Machine-learning estimates for known or invented materials.

We ran ML-r²SCAN on α-beryllium sulphate and found that its static permittivity is 4.15.
We ran ML-r2SCAN+rVV10 on Cu2VMn in I-4m2 and found that its predicted band gap is 0.00 eV.
When tetragonal Sr-Ag-Pd compound SrAg4Pd8 in I4/mmm, #139 is calculated with ML-r²SCAN, the plasma frequency is 3.76 eV.
We ran ML-HSE06+SOC on Si/Ge0.9375Sn0.0625 on Si(001) (remark: this method failed a lab check) and found that its hole barrier from the first layer into the second is -1.20 eV.
We ran an ML model of a dielectric-dependent hybrid+SOC on β-Ga2O3/β-Al1.5In0.5O3 on β-Al0.75Ga1.25O3(010) (remark: this method failed a lab check) and found that its hole barrier from the first layer into the second is 0.21 eV.
When interstitial K in BaRa3Zr3TiO12 in C2/c is calculated with an ML model of the study of a defect (r2SCAN, against HSE06's band edges) (remark: further charges may be stable), the defect's formation energy in mid-gap, under the growth that favours it is 3.78 eV.
We ran ML-r²SCAN on a solid solution of gallium in copper at a temperature of 450 K and found that its free energy of segregation to grain boundaries is -0.23 eV.
We ran ML-r²SCAN on Sc2Co3WSi4 in P-4m2 and found that its plasma frequency is 3.42 eV.